Learned estimates of DFT results for real and hypothetical materials (not first-principles results):

We ran ML-DFT (r2SCAN) on Li3LaN2 in P2_1/c and found that its ε(0) is 25.1.
We ran ML-r²SCAN+rVV10 on Sc2BeCd3Te3S4 in Pm (temperature: 300) and found that its average LTC at 300 K excluding isotope scattering, from r2SCAN Boltzmann transport calculations is 2.55 W m-1 K-1.
When Ca2TiWS6 in P21/c is calculated with ML-r²SCAN+U+rVV10, the G-modulus is 42.9 GPa.
We ran ML-r²SCAN+rVV10 on AgAsSb2S6 in bilayer form (remark: this method failed a lab check) and found that its W_sep is 0.357 J m⁻².